Values estimated by a neural network for materials that may not exist (not calculations):

[ML-r²SCAN+rVV10] Ba8Mg3Ge3Sb4Se20 (space group C2/c), neutral Se vacancy, Se-rich: ΔEf = 1.9 eV
[ML-r²SCAN] cubic TlNaFr2F6 (space group #225), neutral vacant francium site (Va_Fr), francium chemical potential at its upper limit: ΔEf = 7.6 eV
[ML-r²SCAN] orthorhombic ScCuBaTe3 (space group #63), neutral vacant barium site (Va_Ba), barium chemical potential at its upper limit: ΔEf = 4.3 eV
[ML-r²SCAN+U] tetragonal MnK3F5 (space group #140), neutral vacant fluorine site (Va_F), fluorine chemical potential at its upper limit: ΔEf = 5.9 eV
[ML-r²SCAN+rVV10] trigonal SnRbSbTe3 (space group #156), neutral vacant tellurium site (Va_Te), tellurium chemical potential at its upper limit: ΔEf = 1.9 eV
[ML-r²SCAN] monoclinic Ti3Zn2O8 (space group #12), neutral vacant zinc site (Va_Zn), zinc chemical potential at its upper limit: ΔEf = 6.1 eV
[ML-r²SCAN+U] triclinic VAu5O4 (space group #2), neutral vacant oxygen site (Va_O), oxygen chemical potential at its upper limit: ΔEf = 2.7 eV
[ML-r²SCAN] trigonal Ti4CAs2N (space group #164), neutral vacant nitrogen site (Va_N), nitrogen chemical potential at its upper limit: ΔEf = 3.9 eV
[ML-r²SCAN] cubic HgLa3N (space group #221), neutral vacant nitrogen site (Va_N), nitrogen chemical potential at its upper limit: ΔEf = 3.7 eV
[ML-r²SCAN] hexagonal MoKAs (space group #176), neutral vacant potassium site (Va_K), potassium chemical potential at its upper limit: ΔEf = 1.2 eV
[ML-r²SCAN+rVV10] tetragonal SnAg4As5 (space group #82), neutral vacant silver site (Va_Ag), silver chemical potential at its upper limit: ΔEf = 0.6 eV
[ML-r²SCAN] triclinic RaGeO3 (space group #2), neutral vacant germanium site (Va_Ge), germanium chemical potential at its upper limit: ΔEf = 8.0 eV